Learned estimates of DFT results for real and hypothetical materials:

MnFe9PdPt5 intermetallic (space group #115) | ML-r²SCAN | heat of formation: -0.26 eV per atom